ML estimates for materials that may not exist (not calculations)

[ML-r2SCAN+rVV10 with HSE06 band edges] Pt(100)/1L ZrNCl (remark: this method failed a lab check): electron barrier = 0.5 eV
[ML-r2SCAN+rVV10 with HSE06 band edges] Au(100)/1L SnS2 (remark: this method failed a lab check): electron barrier = 0.2 eV